Estimated by a model fitted to DFT

estimated HSE06 gives one Na atom in place of a host Ga atom adjacent to one Li atom in place of a host Ga atom in wurtzite GaN a complex binding energy, Li_Ga(-1) + Na_Ga(0) → Li_Ga–Na_Ga(-1) of 1.32 eV.
ML-predicted HSE06 gives substitutional W on the Mo site directly beside one Re atom in place of a host Mo atom in molybdenite (MoS2) (space group P63/mmc) a binding energy for E_F pinned at the valence band's top of -0.19 eV.
ML-estimated HSE06 predicts that the Cl_i-Co_i complex in silicon has a pair binding energy (Cl_i(+1) + Co_i(+1) → Cl_i–Co_i(+2)) of 0.01 eV.
ML-estimated HSE06 gives the nearest-neighbour pair of Al substituting for Ga and Sr substituting for Ga in zinc-blende GaAs a reaction energy gain for Al_Ga(0) + Sr_Ga(0) → Al_Ga–Sr_Ga(0) of 0.12 eV.
surrogate HSE06 gives the As_In-C_In pair in zinc-blende InP a binding energy (positive if they attract) (As_In(+1) + C_In(+1) → As_In–C_In(+2)) of 0.23 eV.
ML-HSE06 gives Cu at an interstitial site adjacent to one Cl atom in place of a host As atom in c-BAs a complex binding energy, Cl_As(+2) + Cu_i(+1) → Cl_As–Cu_i(+3) of -0.79 eV.
ML-HSE06 predicts that a nearest-neighbor pair of a potassium atom at an interstitial site and lanthanum substituting for magnesium in B1 MgO has a binding energy (positive if they attract) (Fermi level at the valence band's top) of -0.41 eV.
ML-estimated HSE06 gives a nearest-neighbor pair of Ga substituting for Ge and Ag substituting for Ge in rutile GeO2 an energy gain upon Ag_Ge(-3) + Ga_Ge(-1) → Ag_Ge–Ga_Ge(-4) of -1.12 eV.
ML-estimated HSE06 predicts that the 1NN complex of the F_i defect with N at an interstitial site in monoclinic HfO2 (space group P21/c) has an energy gain upon F_i(-1) + N_i(+2) → F_i–N_i(+1) of 1.26 eV.
estimated HSE06 predicts that a nearest-neighbor pair of interstitial nitrogen and interstitial chromium in 4H-SiC has a binding energy of the pair in charge state 0 of 2.22 eV.
estimated HSE06 gives substitutional Mg on the Si site next to Ag at a site normally held by Si in sinoite (Si2N2O) a reaction energy gain for Ag_Si(0) + Mg_Si(+1) → Ag_Si–Mg_Si(+1) of 1.36 eV.
ML-estimated HSE06 predicts that the Fe_i-Li_i pair in tungstenite (WS2) (space group P63/mmc) has an association energy for Fe_i(+1) + Li_i(+1) → Fe_i–Li_i(+2) of -0.37 eV.
surrogate HSE06 predicts that As at a site normally held by O with a vacancy on the Al sublattice as its nearest neighbour in corundum (Al2O3) has a binding energy associated with As_O(-1) + v_Al(-3) → As_O–v_Al(-4) of -0.34 eV.
ML-HSE06 gives a nearest-neighbor pair of Ta substituting for Hf and Ta in place of one Hf atom in Hf0.5Zr0.5O2 in hafnia's polar orthorhombic form, with Hf and Zr in alternate (001) planes a binding energy (positive if they attract) (Ta_Hf(0) + Ta_Hf(0) → Ta_Hf–Ta_Hf(0)) of 0.23 eV.
surrogate HSE06 predicts that a Fe_Sc substitution beside boron at a scandium site in bixbyite Sc2O3 has a reaction energy gain for B_Sc(0) + Fe_Sc(+1) → B_Sc–Fe_Sc(+1) of 0.59 eV.
ML-estimated HSE06 gives Mg on C's site next to Sb on C's site in C (space group Fd-3m) a pair binding energy (Mg_C(-1) + Sb_C(+1) → Mg_C–Sb_C(0)) of 3.25 eV.
ML-estimated HSE06 gives a single Ta atom replacing Sn immediately neighbouring the Be-on-Sn substitution in rutile SnO2 a binding energy associated with Be_Sn(+1) + Ta_Sn(+1) → Be_Sn–Ta_Sn(+2) of 0.08 eV.
ML-estimated HSE06 gives the I_O-Si_Zr complex in monoclinic ZrO2 a Fermi-level-dependent binding energy at the host's own trapped hole's level of 1.4 eV.
surrogate HSE06 gives a complex of substitutional calcium on the cerium sublattice and an oxygen vacancy in fluorite CeO2 a fixed-charge binding energy for Ca_Ce(0) + v_O(+2) → Ca_Ce–v_O(+2) of 0.65 eV.
surrogate HSE06 gives the S_F substitutional defect and a single Y atom replacing Ca side by side in fluorite CaF2 a binding energy associated with S_F(0) + Y_Ca(+1) → S_F–Y_Ca(+1) of 0.31 eV.
ML-estimated HSE06 predicts that Mn on Al's site next to Na on Al's site in wurtzite AlN has a binding energy of the complex formed via Mn_Al(-1) + Na_Al(-2) → Mn_Al–Na_Al(-3) of -1.03 eV.
ML-estimated HSE06 predicts that the first-neighbour pair formed by C on the O sublattice and Sc substituting for In in c-In2O3 has a reaction energy gain for C_O(+2) + Sc_In(0) → C_O–Sc_In(+2) of 0.21 eV.
surrogate HSE06 predicts that N on O's site next to Zr on Si's site in HfSiO4 (space group I41/amd) has a binding energy (positive if they attract) (N_O(+1) + Zr_Si(0) → N_O–Zr_Si(+1)) of 0.56 eV.
ML-HSE06 predicts that aluminum substituting for yttrium next to an As_Y substitution in cubic Y2O3 has a complex binding energy for total charge +2 of 0.77 eV.
ML-predicted HSE06 hybrid DFT gives a C-on-As substitution complexed with an interstitial vanadium atom in zinc-blende AlAs a binding energy Eb (> 0 is attractive) for C(As)′ + vanadiumᵢ• ⇌ (C(As)-vanadiumᵢ)× of 0.69 eV.
surrogate HSE06 predicts that a complex of Ga in place of one O atom and a Mg atom occupying a Sn site in α-SnO (space group P4/nmm) has a pair binding energy at total charge +1 of 1.87 eV.
surrogate HSE06 predicts that one K atom in an interstitial position with Ca occupying one Ga site as its nearest neighbour in β-Ga2O3 has a complex binding energy, Ca_Ga(-1) + K_i(+1) → Ca_Ga–K_i(0) of 0.6 eV.
ML-estimated HSE06 gives the Sc_B substitutional defect in the first coordination shell of Sc substituting for B in cubic BN a pair binding energy (Sc_B(0) + Sc_B(0) + h⁺ → Sc_B–Sc_B(+1)) of 0.09 eV.
surrogate HSE06 predicts that P on Be's site next to interstitial K in wurtzite BeO has a pair binding energy (P_Be(+3) + K_i(+1) → P_Be–K_i(+4)) of -2.06 eV.
ML-HSE06 gives an empty Te lattice site and an empty Zn lattice site side by side in zinc-blende ZnTe a binding energy with the Fermi level at mid-gap of 1.6 eV.
ML-predicted HSE06 predicts that S replacing an As atom beside Ag replacing an In atom in CuAu-I ordered InGaAs2 (space group P-4m2) (an ordered alloy) has a Fermi-level-dependent binding energy at mid-gap of 0.78 eV.
ML-HSE06 predicts that a single As atom replacing O with one N atom in place of a host O atom as its nearest neighbour in Cu2O (space group Pn-3m) has a pair binding energy at total charge -1 of 0.32 eV.